A fitted model's guesses for possibly hypothetical materials.

At the ML-r2SCAN with HSE06's shift level, amorphous Ga29Si71 (remark: a learned potential made the glass; this method failed a lab check) shows a predicted Tauc optical gap of 1.25 eV.

At the ML-r2SCAN with HSE06's shift level, amorphous Si65Al22Zn13 oxide (remark: a learned potential made the glass; this method failed a lab check) shows a predicted Tauc optical gap of 5.47 eV.

According to ML-r2SCAN with HSE06's shift, Al-Ta-O glass (cation ratio Al:Ta = 88:12) (remark: a learned potential made the glass; this method failed a lab check) has a predicted Tauc optical gap of 5.24 eV.

At the ML-r2SCAN with HSE06's shift level, Al22Si11.2Hf8.3O31N27.5 glass (remark: a learned potential made the glass; this method failed a lab check) shows a predicted Tauc optical gap of 4.22 eV.

At the ML-r2SCAN with HSE06's shift level, amorphous Nb28W28Hf22Al22 oxide (remark: a learned potential made the glass; this method failed a lab check) shows a predicted Tauc optical gap of 4.20 eV.

According to ML-r2SCAN with HSE06's shift, La-Mg-P-Ti-O glass (cation ratio La:Mg:P:Ti = 44:28:18:10) (remark: a learned potential made the glass; this method failed a lab check) has a predicted Tauc optical gap of 4.81 eV.

According to ML-r2SCAN with HSE06's shift, amorphous Sb45Si41K14 oxide (remark: a learned potential made the glass; this method failed a lab check) has a predicted Tauc optical gap of 3.82 eV.

According to ML-r2SCAN with HSE06's shift, Ti-Bi-La-O glass (cation ratio Ti:Bi:La = 60:21:19) (remark: a learned potential made the glass; this method failed a lab check) has a predicted Tauc optical gap of 3.85 eV.

At the ML-r2SCAN with HSE06's shift level, Ta-Lu-Ti-O glass (cation ratio Ta:Lu:Ti = 66:29:5) (remark: a learned potential made the glass; this method failed a lab check) shows a predicted Tauc optical gap of 4.67 eV.

According to ML-r2SCAN with HSE06's shift, amorphous B39Ca38Hf23 oxide (remark: a learned potential made the glass; this method failed a lab check) has a predicted Tauc optical gap of 6.08 eV.

At the ML-r2SCAN with HSE06's shift level, amorphous As21Ga12Se67 (remark: a learned potential made the glass; this method failed a lab check) shows a predicted Tauc optical gap of 1.48 eV.

At the ML-r2SCAN with HSE06's shift level, Ti-Ta-Ge-Nb-O glass (cation ratio Ti:Ta:Ge:Nb = 39:37:21:3) (remark: a learned potential made the glass; this method failed a lab check) shows a predicted Tauc optical gap of 4.35 eV.

At the ML-r2SCAN with HSE06's shift level, Bi-Si-O glass (cation ratio Bi:Si = 54:46) (remark: a learned potential made the glass; this method failed a lab check) shows a predicted Tauc optical gap of 3.98 eV.

At the ML-r2SCAN with HSE06's shift level, amorphous Zr74B20Ta6 oxynitride with 18% N (remark: a learned potential made the glass; this method failed a lab check) shows a predicted Tauc optical gap of 3.86 eV.

According to ML-r2SCAN with HSE06's shift, Si-Al-Y-O glass (cation ratio Si:Al:Y = 61:32:7) (remark: a learned potential made the glass; this method failed a lab check) has a predicted Tauc optical gap of 6.58 eV.

At the ML-r2SCAN with HSE06's shift level, Zr-Ba-O glass (cation ratio Zr:Ba = 87:13) (remark: a learned potential made the glass; this method failed a lab check) shows a predicted Tauc optical gap of 5.17 eV.

At the ML-r2SCAN with HSE06's shift level, Sn-Nb-S glass (28 at.% Nb and 27 at.% S, balance Sn) (remark: a learned potential made the glass; this method failed a lab check) shows a predicted Tauc optical gap of 1.30 eV.

At the ML-r2SCAN with HSE06's shift level, Te-Se-Ag-Ge glass (29 at.% Se, 20 at.% Ag and 17 at.% Ge, balance Te) (remark: a learned potential made the glass; this method failed a lab check) shows a predicted Tauc optical gap of 0.55 eV.

According to ML-r2SCAN with HSE06's shift, Al-Y-Na-O glass (cation ratio Al:Y:Na = 80:11:9) (remark: a learned potential made the glass; this method failed a lab check) has a predicted Tauc optical gap of 5.66 eV.

According to ML-r2SCAN with HSE06's shift, Si30.1Zr6.2O45.9N17.8 glass (remark: a learned potential made the glass; this method failed a lab check) has a predicted Tauc optical gap of 4.20 eV.

According to ML-r2SCAN with HSE06's shift, Ta-Ti-Si-O glass (cation ratio Ta:Ti:Si = 83:10:7) (remark: a learned potential made the glass; this method failed a lab check) has a predicted Tauc optical gap of 4.57 eV.

According to ML-r2SCAN with HSE06's shift, amorphous Si63Pt25B12 oxide (remark: a learned potential made the glass; this method failed a lab check) has a predicted Tauc optical gap of 4.64 eV.

At the ML-r2SCAN with HSE06's shift level, amorphous Ge45As14Te30S11 (remark: a learned potential made the glass; this method failed a lab check) shows a predicted Tauc optical gap of 0.44 eV.

According to ML-r2SCAN with HSE06's shift, amorphous Nb48Ge36Bi16 oxide (remark: a learned potential made the glass; this method failed a lab check) has a predicted Tauc optical gap of 4.27 eV.